Surrogate-model predictions for materials that may not exist (not simulated directly):

We ran ML-r²SCAN+rVV10 on Ba2CuPaS5 in P321 and found that its electron effective mass is 9 m_e.
We ran an ML model of the study of a defect (r²SCAN+rVV10, against HSE06's band edges) on lithium on the niobium site (Li_Nb) in KCu2NbSe4 in Ama2 (remark: further charges may be stable) and found that its defect's formation energy in mid-gap, under the growth that favours it is 1.3 eV.
We ran ML-HSE06 + SOC on the junction between In0.25Ga0.75As0.125Sb0.875 and In0.0625Al0.9375P0.125Sb0.875, strained to In0.75Al0.25As (001) (remark: this method failed a lab check) and found that its hole barrier from the first layer into the second is 0.5 eV.
When silicon aluminum boron oxide glass (Al/(Si+Al+B) = 0.28, B/(Si+Al+B) = 0.09) is calculated with ML-r²SCAN+rVV10 (remark: a learned potential made the glass), the formation energy is -3.0 eV/atom.